Estimated by a model fitted to DFT

crystal & symmetry & system & method & migration barrier [eV] \\
\hline
4H-silicon carbide & - & vacancy-mediated Hf diffusion on the Si sublattice, doubly negative & ML-estimated HSE & 3.73 \\
Sc2O3 & Ia-3 & B migration by the interstitial mechanism, bixbyite, charge +1 & ML-estimated r²SCAN & 1.76 \\
monoclinic hafnium oxide & - & interstitial B diffusion, singly negative & ML-r²SCAN & 1.73 \\